Estimated by a model fitted to DFT

When a BaMg2As2(0001)/MgTiO3(0001) junction is calculated with ML-predicted r2SCAN+rVV10, the interface separation energy is 1.24 J m-2.
When a Na(100)/K2PtS2(011) junction is calculated with ML-predicted r2SCAN+rVV10 (remark: this method failed a lab check: work of separation), the interface separation energy is 0.35 J m-2.
We ran ML-predicted r2SCAN+rVV10 on a Li(110)/ScS(100) junction and found that its interface separation energy is 0.75 J m-2.
When a SiO2(101) (P4_12_12)/CaBr2(110) junction is calculated with ML-predicted r2SCAN+rVV10, the interface separation energy is 1.65 J m-2.
We ran ML-predicted r2SCAN+rVV10 on an AuSn(10-10)/NiGe(011) junction and found that its interface separation energy is 1.85 J m-2.
We ran ML-predicted r2SCAN+rVV10 on an Os(10-11)/NbRu(101) junction and found that its interface separation energy is 6.47 J m-2.
When P63/mmc V2GaC(0001) on I4/mcm Nb5Si3(101) is calculated with ML-predicted r2SCAN+rVV10, the interface separation energy is 4.94 J m-2.
We ran ML-predicted r2SCAN+rVV10 on a hexagonal C(0001)/ZnO(10-10) junction (remark: this method failed a lab check: work of separation) and found that its interface separation energy is 0.38 J m-2.
We ran ML-predicted r2SCAN+rVV10 on a TaO2(100)/SrGeTeO6(11-22) junction (remark: this method failed a lab check: work of separation) and found that its interface separation energy is 1.97 J m-2.
We ran ML-predicted r2SCAN+rVV10 on a TiAl3(101)/MgWO4(110) junction (remark: this method failed a lab check: work of separation) and found that its interface separation energy is 1.66 J m-2.
When a Mo3Ge(100)/rhombohedral Al2O3(01-12) junction is calculated with ML-predicted r2SCAN+rVV10 (remark: this method failed a lab check: work of separation), the interface separation energy is 1.79 J m-2.
When a ZrGe2(010)/ZrB12(100) junction is calculated with ML-predicted r2SCAN+rVV10, the interface separation energy is 3.37 J m-2.